Task: estimate the ML-r²SCAN result for MnGa4FeO8 (space group R32) (at 300 K).
Answer: isotopically pure lattice thermal conductivity 11 W/mK

Task: estimate the ML-r²SCAN result for Ba4Ca2NdTlHf8O24 (space group Pm).
Answer: isotopically pure average lattice thermal conductivity at 300 K (r2SCAN, BTE) 1.9 W/mK

Q: What does ML-r²SCAN+rVV10 give for MgAl2Po4 (space group I-42m)?
A: The isotopically pure average lattice thermal conductivity at 300 K (r2SCAN, BTE) is 4 W/mK.

Q: What does ML-r²SCAN give for CdCu2SiAg2Sn2Se8 (space group P3121) (temperature: 300)?
A: The isotopically pure average lattice thermal conductivity at 300 K (r2SCAN, BTE) is 0.4 W/mK.

Task: estimate the ML-r²SCAN result for Na3OsN3 (space group Cmcm) (temperature: 300).
Answer: isotopically pure average lattice thermal conductivity at 300 K (r2SCAN, BTE) 4 W/mK

Q: What does ML-r²SCAN give for Li6IrO6 (space group R-3) (at 300 K)?
A: The isotopically pure lattice thermal conductivity is 4 W/mK.

Task: estimate the ML-r²SCAN+U result for AlMo2VO6 (space group R3) (at 300 K).
Answer: isotopically pure lattice thermal conductivity 18 W/mK

Task: estimate the ML-r²SCAN result for Rb2Li2TeO4 (space group C2/m) (temperature: 300).
Answer: isotopically pure average lattice thermal conductivity at 300 K (r2SCAN, BTE) 1.5 W/mK